Machine-learning estimates, not calculations

ML-predicted r²SCAN+rVV10 run on Pm3̄m LiTl(111) grown on Pm3̄m AuZn(100) finished: work of separation = 1.91 J/m²
ML-predicted r²SCAN+rVV10 run on P63/mmc Zr(0001) on Pm-3m LiTl(111) finished: work of separation = 2.05 J/m²
ML-predicted r²SCAN+rVV10 run on R3̄c Ni₃C(011̄2) grown on P6/mmm LaZn₅(101̄0) finished: work of separation = 3.44 J/m²
ML-predicted r²SCAN+rVV10 run on Pm3̄m RuAl(110) grown on I4̄2d CuGaS₂(110) (remark: this method failed a lab check: work of separation) finished: work of separation = 2.16 J/m²
ML-predicted r²SCAN+rVV10 run on Pm3̄n V₃Ge(110) grown on F4̄3m BeS(110) (remark: this method failed a lab check: work of separation) finished: work of separation = 2.49 J/m²
ML-predicted r²SCAN+rVV10 run on Fm-3m Al(110) on Pm-3m AuZn(111) finished: work of separation = 2.43 J/m²
ML-predicted r²SCAN+rVV10 run on F4̄3m AlAs(110) grown on R3̄m NaErS₂(0001) finished: work of separation = 0.24 J/m²
ML-predicted r²SCAN+rVV10 run on Pnma Ni2Ge(100) on Pm-3m HoHg(110) finished: work of separation = 2.79 J/m²
ML-predicted r²SCAN+rVV10 run on Ni(001)–Li₂CO₃(001) (zabuyelite type) interface (remark: this method failed a lab check: a work of adhesion's change between two substrates) finished: work of separation = 0.6 J/m²
ML-predicted r²SCAN+rVV10 run on P6₃/mmc Re(101̄0) grown on P6₃mc ZnO(112̄0) (remark: this method failed a lab check: work of separation) finished: work of separation = 2.3 J/m²
ML-predicted r²SCAN+rVV10 run on Pbcn V2C(111) on I4/mmm Mn2Au(001) finished: work of separation = 4.08 J/m²
ML-predicted r²SCAN+rVV10 run on Fm3̄m Cu(110) grown on P6₃/mmc Os(101̄0) finished: work of separation = 3.96 J/m²
ML-predicted r²SCAN+rVV10 run on Pm-3m Sc3InN(110) on P-3m1 MgI2(0001) (remark: this method failed a lab check: work of separation) finished: work of separation = 0.5 J/m²
ML-predicted r²SCAN+rVV10 run on Fd3̄m Ge(100) grown on Immm LiC(101) finished: work of separation = 0.45 J/m²
ML-predicted r²SCAN+rVV10 run on P6₃/mmc Zn(0001) grown on Fm3̄m LiBr(100) (remark: this method failed a lab check: work of separation) finished: work of separation = 0.32 J/m²
ML-predicted r²SCAN+rVV10 run on Mg(0001)–RuO₂(110) (rutile type) interface (remark: this method has passed no lab check, and failed one on pairs that react) finished: work of separation = 3.27 J/m²
ML-predicted r²SCAN+rVV10 run on P63/mmc Co(0001) on I-42m Zr3GeO8(001) (remark: this method failed a lab check: work of separation) finished: work of separation = 1.44 J/m²
ML-predicted r²SCAN+rVV10 run on Cmcm HfGe₂(010) grown on Fm3̄m Cu(111) finished: work of separation = 2.94 J/m²
ML-predicted r²SCAN+rVV10 run on Im3̄m W(100) grown on R3̄m PtTe(0001) finished: work of separation = 2.48 J/m²
ML-predicted r²SCAN+rVV10 run on Cmcm VB(010) on Cmce Ba2PdF6(100) (remark: this method failed a lab check: work of separation) finished: work of separation = 1.75 J/m²
ML-predicted r²SCAN+rVV10 run on P2₁/m TaSe₃(102̄) grown on R3̄m RbHoS₂(0001) (remark: this method failed a lab check: work of separation) finished: work of separation = 0.28 J/m²
ML-predicted r²SCAN+rVV10 run on R3̄m Ti₅Al₂C₃(0001) grown on P3̄m1 MgBe₂N₂(0001) (remark: this method failed a lab check: work of separation) finished: work of separation = 3.34 J/m²
ML-predicted r²SCAN+rVV10 run on Fd-3m YIr2(110) on Pm-3m LaAlO3(110) (remark: this method failed a lab check: work of separation) finished: work of separation = 1.74 J/m²
ML-predicted r²SCAN+rVV10 run on Cmcm YGe(001) grown on I4/mmm TiAl₃(001) finished: work of separation = 2.28 J/m²